Learned estimates of DFT results for known or invented materials.

Crystal & Symmetry & Theory & Remark & Result \\
\hline
NbGa3–In2AsP(001) interface & - & ML-DFT-r2SCAN & - & interface energy 1.0 J/m^2 \\
Fm-3m Ag(111)/R-3m AgScO2(01-12) stack, lattice match 2 & - & ML-r²SCAN+rVV10 with HSE06 band edges & this method failed a lab check & n-type SBH 1.4 eV \\
Mg2Y–3C-SiC(110) interface & - & ML-DFT-r2SCAN & - & interface energy 1.3 J/m^2 \\
Mg3ZnAl & C2/m & ML-DFT-r2SCAN & - & ħω_p 6.6 eV \\